Estimates, from a fitted model

Columns: ML-estimated thermal conductivity k [W m⁻¹ K⁻¹]; ML-estimated average volume per atom [Å^3]; ML-estimated modulus of elasticity [GPa]
YGaO2S | 8.2, 15.2, 155
PNbO | 8.5, 13.2, 254
Rb3I6Bi2Cl3 | 0.236, 41, 17.5
TiC8Cl4O2 | 2.64, 19.7, 15.1
BaAl2GeSe6 | 0.69, 27, 48.2
LaSbTe2O (P4/nmm) | 1.23, 27, 57
Cs4BaCu7Sn2F28 | 1.26, 16.5, 44.1
GeBiS2 (Pnma) | 1.11, 24, 42.7
ZrCoGe | 7.1, 15.5, 226
P2SeS2 | 2.26, 24, 25.8
InFe2S3 | 2.62, 19.4, 60
Ag9Eu3Si12O32F2 | 1.80, 13.6, 86
Ca4.93Nd0.07P3O12F | 2.04, 12.5, 109
SnSe2As2 | 1.50, 25, 42.5
Zn0.6Hg0.4Se | 1.08, 25, 59
Mn2GeTe4 | 1.56, 28, 41.1
Li9SbO6 (I4/mcm) | 2.55, 9.8, 107
Mg2Ge0.81Si0.19 | 3.91, 22, 105
Eu5Ge2P6 | 1.99, 25, 78
Ag12Bi4S13 | 0.283, 22, 23.9
Y2Te5Ge (Cmc21) | 0.87, 30, 51
DyB2Pd3 | 23.0, 13.4, 179
Mn3Sn2Se6 | 1.53, 24, 47.5
LiY0.85Bi0.15F4 | 2.69, 12.1, 87